Crystal	Symmetry	Theory	Result
monoclinic Rb2Zn3I8·H2O	Cm	ML-r²SCAN+rVV10	mh* 1.65 m₀
hexagonal ScHTe	P-6m2	ML-HSE06	predicted band gap 1.13 eV
trigonal Al3LaRu2	P-3m1	ML-r²SCAN	compression modulus 113 GPa
KRu2O6	Fddd	ML-r²SCAN	compression modulus 96 GPa